Output of a DFT surrogate for possibly hypothetical materials.

When Ta2Co3Be4 (C2/m) is calculated with ML-r²SCAN, the plasma frequency ω_p is 2.93 eV.
When KSrGeNbO6 (No. 216) is calculated with ML-r²SCAN, the ΔH_f is -2.62 eV/atom.
When the Hf-Fe-Mo compound HfFe4Mo5 (No. 123) is calculated with ML-r²SCAN, the incompressibility is 197 GPa.
We ran an ML model of a learned potential on a-Si19Ga12As7Se62 and found that its mass density ρ_m is 3.67 g/cm3.
When the (010) surface of AlSbTe3 (P21/m) is calculated with ML-r²SCAN, the *CO adsorption energy ΔE from r2SCAN is -0.29 eV.
When a-Al0.73Si0.27O0.718N0.611 is calculated with ML-r2SCAN+rVV10 (remark: a learned potential made the glass), the material density is 3.06 g/cm3.
We ran ML-r2SCAN+rVV10 on one mercury and one magnesium atom with their lattice sites swapped in MgHgS2 (magnesium mercury sulfide) (No. 160) (charge: 0) and found that its ΔE for site exchange of a nearby atom pair is -0.11 eV.
We ran ML-r²SCAN on Na2BaCuGaSi3 (No. 31) and found that its ΔH_f is -0.23 eV/atom.
We ran ML-r2SCAN+rVV10 on 1L-SnO supported on TiTe2 and found that its unrelaxed separation energy per unit area is 0.22 J/m².
We ran ML-r2SCAN and r2SCAN+rVV10 on Rb3Bi2F9 (rubidium bismuth fluoride) (No. 92) and found that its optical permittivity ε_opt is 2.39.
When the Mo(110)–FeB-type TiSi(001) interface is calculated with ML-r2SCAN+rVV10 (remark: this method failed a lab check), the reversible work per unit area to separate the interface into two free surfaces is 4.13 J/m².
We ran ML-HSE on amorphous 22.7Ta2O5–40.5SiO2–36.8TiO2 (mol%) (remark: a learned potential made the glass) and found that its predicted electronic band gap taking tail states into account is 4.49 eV.
When a S antisite on the Sb site (S_{Sb}) in RbSbS2 (No. 2) is calculated with ML-r2SCAN+rVV10 with HSE06 band edges (remark: further charges may be stable), the (1-/0) level relative to the valence band maximum is 0.98 eV.
We ran ML-HSE on a Mn-for-Zn substitution (Mn_{Zn}) in CdZnSe2 (cadmium zinc selenide) (No. 115) (remark: further charges may be stable) and found that its (0/1+) level relative to the valence band maximum is 0.01 eV.
When amorphous 29B2O3–47.7MgO–23.2SiO2 (mol%) is calculated with ML-r2SCAN with HSE06's shift (remark: a learned potential made the glass; this method failed a lab check), the predicted E_Tauc is 6.63 eV.
We ran ML-r2SCAN with HSE06 band edges on a Mn-for-Mg substitution (Mn_{Mg}) in CaMgGe2O6 (No. 15) (remark: further charges may be stable) and found that its (0/1+) level relative to the valence band maximum is 2.79 eV.
When the Al0.5625In0.4375As–GaSb0.8125As0.1875 heterointerface, pseudomorphic on InP(001) is calculated with ML-HSE06 + SOC (remark: this method failed a lab check), the VBO (In0.4375Al0.5625As relative to GaAs0.1875Sb0.8125) is -1.00 eV.
We ran ML-r2SCAN+rVV10 with HSE06 band edges on a missing Cl atom (V_{Cl}) in Mo3SCl7 (No. 156) (growth conditions giving the lowest defect formation energy) (remark: further charges may be stable) and found that its ΔH_f (E_F = E_VBM + E_g/2) is 1.73 eV.
We ran ML-r2SCAN+rVV10 on Ba8Sr4Se2SBr6O6 (No. 5) and found that its electron effective mass is 0.59 m0.
We ran ML-r²SCAN on La3CdO (lanthanum cadmium oxide) (No. 221) and found that its electron-phonon resistivity at 300 K is 27.5 μΩ·cm.
When Cs2GaAlSe4 (cesium gallium aluminum selenide) (No. 5) is calculated with ML-r2SCAN+rVV10, the G is 8.1 GPa.
We ran an ML model of the study of adsorption in HSE06 (starting from r2SCAN's structures) on the (101) surface of YbPtGe (ytterbium platinum germanide) (No. 62) and found that its ΔE_S* (HSE06) is -1.77 eV.
We ran ML-r²SCAN on the (113) surface of Re-Ga compound Re8Ga (No. 69) and found that its specific surface energy is 2.74 J/m².
We ran ML-r²SCAN on the (20-1) surface of Ba-Ir-Au compound Ba8IrAu2 (No. 12) and found that its specific surface energy is 0.28 J/m².
We ran ML-r²SCAN on Sr4Fe2Ge2BN4 (No. 194) and found that its G is 44.4 GPa.
We ran ML-r2SCAN+rVV10 on the (010) surface of barium monosulfide (No. 19) (from the bulk band edges) and found that its ionization potential is 4.37 eV.
When MgCd3S4 (magnesium cadmium sulfide) (No. 215) (300 K) is calculated with ML-r2SCAN+rVV10, the isotopically pure lattice thermal conductivity is 8.4 W/(m·K).
We ran an ML model of a dielectric-dependent hybrid + SOC on the β-In0.5Al0.5GaO3–β-In0.5Al1.5O3 heterointerface, pseudomorphic on β-In0.25Ga1.75O3(010) (remark: this method failed a lab check) and found that its VBO (β-Al0.5In0.5GaO3 relative to β-Al1.5In0.5O3) is 0.41 eV.
We ran ML-r²SCAN on LaSe on AlGaAs2(110) and found that its specific interfacial energy is 0.46 J/m².
When the Cr(110)–Si3N4(0001) (β-silicon nitride type) interface is calculated with ML-r2SCAN+rVV10 with HSE06 band edges, the electron barrier height is 3.53 eV.
When Y2Pd6B (yttrium palladium boride) (No. 225) is calculated with ML-r²SCAN, the electron-phonon resistivity at 300 K is 27.3 μΩ·cm.
When the Sr-Au compound Sr6Au5 (No. 71) is calculated with ML-r²SCAN, the plasma frequency ω_p is 3.53 eV.